These calculated values have been blurred a little, so none is exact.

For the electron barrier from the first layer into the second for the AlSb/In₀.₇₅Al₀.₂₅As₀.₇₅Sb₀.₂₅ heterojunction on a (110) GaSb substrate, the approximate HSE06 + SOC value is about -1.14 eV.
Question: For a solid solution of scandium in titanium at a temperature of 450 K, what is the free energy of segregation to grain boundaries in approximate r2SCAN? Answer: -0.17 eV.
The approximate r2SCAN+rVV10 with HSE06 band edges data give the hole barrier for P63/mmc C(0001) on I41/amd ZrSiO4(100) (remark: this method failed a lab check: a barrier's change between two metals on one substrate) as 4.57 eV.
When a H–Be defect pair (Hᵢ–Be_Ga) in β-Ga₂O₃ (C2/m, no. 12) is treated with approximate HSE06, the binding energy (positive if they attract) (between neutral defects) is about 3.60 eV.
As for a molybdenum divacancy (V_Mo–V_Mo) in 2H-MoS₂ (P6₃/mmc, no. 194) (remark: v_Mo–v_Mo can rearrange into a lower defect), the binding energy (positive if they attract) (between neutral defects) with approximate HSE06 comes out at about 2.7 eV.
Entry for an oxygen divacancy (V_O–V_O) in wurtzite BeO: approximate HSE06 binding energy (positive if they attract) (between neutral defects) = 0.04 eV.
As for a H–C defect pair (Hᵢ–C_Al) in α-Al₂O₃ (remark: the host may rearrange around C_Al–H_i(-3); the host may rearrange around C_Al(-2)), the binding energy (positive if they attract) (C_Al(-2) + H_i(-1) → C_Al–H_i(-3)) with approximate PBE0 comes out at 3.27 eV.
With exchange and correlation described by approximate r2SCAN+rVV10, the work of separation for W₂C(101)/Er(0001) is about 3.5 J/m².
The approximate r2SCAN+rVV10 value of the work of separation for ZrMo₂(110)/Ca₂Ge(011) (remark: this method failed a lab check: work of separation) is about 2.3 J/m².
